Surrogate-model predictions

orthorhombic Si2N2O, substitutional Mo on the Si sublattice paired with a H_i interstitial | ML-HSE06 (remark: shallow levels aren't counted) | ε(+1/0) − E_V 3.39 eV